Estimated by a model fitted to DFT

| compound | symmetry | case | method | result |
|---|---|---|---|---|
| diamond cubic Si | - | Cl–Mn complex (Cl_i–Mn_i) | surrogate HSE | pairing energy (Cl_i^{+1} + Mn_i^{0} ⇌ (Cl_i–Mn_i)^{+1}, > 0 is attractive) 0.99 eV |
| HfO2 | #29 | Na–Ni complex (Na_Hf–Ni_i) | surrogate HSE | pairing energy (Na_Hf^{-3} + Ni_i^{+2} ⇌ (Na_Hf–Ni_i)^{-1}, > 0 is attractive) 2.1 eV |
| 2H-MoS2 | P63/mmc | Na on Mo's site next to interstitial Co | estimated HSE | pairing energy (EF at midgap, > 0 is attractive) 1.43 eV |
| beta-Ga2O3 | C2/m | interstitial Cu next to interstitial O | ML-predicted HSE | pairing energy (EF at midgap, > 0 is attractive) 0.36 eV |
| diamond-cubic Ge | #227 | Ga–Co complex (Ga_Ge–Co_i) | ML-predicted HSE | pairing energy (Ga_Ge^{-1} + Co_i^{+1} ⇌ (Ga_Ge–Co_i)^{0}, > 0 is attractive) 0.42 eV |
| θ-Al2O3 | C2/m | Hf on Al's site next to interstitial Cr | estimated HSE | pairing energy (Hf_Al^{+1} + Cr_i^{+2} ⇌ (Hf_Al–Cr_i)^{+3}, > 0 is attractive) -1.02 eV |
| hafnon (HfSiO4) | - | Y–vacancy complex (Y_Hf–V_Si) | ML-predicted HSE | pairing energy (Y_Hf^{-1} + V_Si^{0} ⇌ (Y_Hf–V_Si)^{-1}, > 0 is attractive) 0.29 eV |
| quartz (SiO2) | #154 | C–Cd complex (C_O–Cd_Si) | ML-predicted HSE | pairing energy (C_O^{+2} + Cd_Si^{-1} ⇌ (C_O–Cd_Si)^{+1}, > 0 is attractive) 6.74 eV |
| wurtzite GaN | - | Mn–Mn complex (Mn_Ga–Mn_Ga) | ML-predicted HSE | pairing energy (EF at the VBM, > 0 is attractive) -0.73 eV |
| monoclinic ZrO2 | #14 | In–Mn complex (In_Zr–Mn_i) | surrogate HSE | pairing energy (In_Zr^{-1} + Mn_i^{+4} ⇌ (In_Zr–Mn_i)^{+3}, > 0 is attractive) 1.26 eV |
| C | #227 | Al–Li complex (Al_C–Li_i) | surrogate HSE | pairing energy (EF at the CBM, > 0 is attractive) 0.96 eV |
| 4H-SiC | - | O–Sc complex (O_C–Sc_C) | estimated HSE | pairing energy (neutral pair from neutral constituents, > 0 is attractive) 2.33 eV |
| zinc-blende InP | F-43m | Li on In's site next to Li on In's site | surrogate HSE | pairing energy (Li_In^{-1} + Li_In^{-1} ⇌ (Li_In–Li_In)^{-2}, > 0 is attractive) 0.26 eV |
| hexagonal La2O3 | #164 | pair made of Y replacing La and interstitial vanadium | estimated HSE | pairing energy (EF at midgap, > 0 is attractive) 0.41 eV |
| bixbyite In2O3 | Ia-3 | Mg on In's site next to interstitial O | ML-predicted HSE | pairing energy (Mg_In^{-1} + O_i^{0} ⇌ (Mg_In–O_i)^{-1}, > 0 is attractive) 0.45 eV |
| w-AlN | - | Mg–Na complex (Mg_Al–Na_Al) | ML-HSE | pairing energy (Mg_Al^{-1} + Na_Al^{-2} ⇌ (Mg_Al–Na_Al)^{-3}, > 0 is attractive) -1.12 eV |
| zinc-blende GaAs | - | Fe–Be complex (Fe_Ga–Be_i) | estimated HSE | pairing energy (Fe_Ga^{-1} + Be_i^{+2} ⇌ (Fe_Ga–Be_i)^{+1}, > 0 is attractive) 1.15 eV |
| zinc-blende GaP | - | Cd–N complex (Cd_Ga–N_P) | estimated HSE | pairing energy (Cd_Ga^{-1} + N_P^{0} ⇌ (Cd_Ga–N_P)^{-1}, > 0 is attractive) 0.41 eV |
| InGaZnO4 | #10 | Ba–In complex (Ba_Ga–In_O), alloy with ordered site occupancy | ML-estimated HSE | pairing energy (neutral pair from neutral constituents, > 0 is attractive) 2.76 eV |
| h-BN | - | Mo–K complex (Mo_B–K_i) | estimated HSE | pairing energy (neutral pair from neutral constituents, > 0 is attractive) 2.93 eV |
| α-BeO | - | Si–Sr complex (Si_Be–Sr_Be) | ML-predicted HSE | pairing energy (Si_Be^{0} + Sr_Be^{0} ⇌ (Si_Be–Sr_Be)^{0}, > 0 is attractive) 0.58 eV |